Machine-learning estimates, not calculations

1. 4H-SiC (P63mc), complex of F occupying one Si site and Si substituting for C at nearest-neighbour separation: estimated HSE06 binding energy of the complex formed via F_Si(-1) + Si_C(0) → F_Si–Si_C(-1) 2.81 eV
2. corundum (Al2O3), Zr on Al's site next to interstitial Li: ML-HSE06 (remark: shallow levels aren't counted) +2/+1 thermodynamic level below the CBM 2.58 eV
3. wurtzite GaN (P63mc), interstitial H as a nearest neighbour of K substituting for Ga: estimated HSE06 binding energy of the neutral pair 3.96 eV
4. Si-I, nearest-neighbor pair of a Li interstitial and S in place of one Si atom: estimated HSE06 complex binding energy, S_Si(0) + Li_i(+1) + e⁻ → S_Si–Li_i(0) 0.78 eV